# Output of a DFT surrogate for known or invented materials (not first-principles results)

1. Sr2LaZn2 intermetallic in P4/mbm, migration of the Zn vacancy, path: the easiest: ML-r2SCAN on a learned potential's paths migration barrier 0.9 eV
2. strontium magnesium nickel fluoride SrMgNiF6 in P-31c: ML-r2SCAN+U and HSE06 static permittivity 5.9
3. Ta3V/a-SiO2: ML-DFT-r2SCAN (remark: a learned potential made the glass; this method failed a lab check) effective work function 4.0 eV
4. BaMnSi in Cmcm: ML-r2SCAN+rVV10 predicted band gap 0.0 eV
5. CsNbCo3Cu3As2O14 in P-3: ML-DFT-r2SCAN static permittivity 11
6. HfGe2 contact to Si(100): ML-r2SCAN with HSE06 band edges (remark: this method failed a lab check) electron barrier 0.3 eV
7. Rh(001) bonded to rock salt-structured ZrN(001): ML-r2SCAN+rVV10 (remark: this method failed a lab check) work of separation 4.0 J/m²
8. a-Ga0.6Ta0.4O1.9/GaN: ML-r2SCAN with hybrid band edges (remark: a learned potential made the glass; this method failed a lab check) electron barrier 1.5 eV
9. MgGa2SiN4 in I-42m, C on N's site: ML-DFT-HSE06 (remark: further charges may be stable) transition level above valence band (+1/0) 0.4 eV
10. strontium copper silicide SrCu2Si in P6_3/mmc: ML-DFT-HSE06 predicted band gap 0.0 eV
11. Ta2CuHWO9 in P4mm: ML-r2SCAN+rVV10 bulk modulus 180 GPa
12. zinc tin fluoride ZnSnF6 in R-3, S_F defect: ML-DFT-HSE06 (remark: further charges may be stable) transition level above valence band (0/-1) 4.9 eV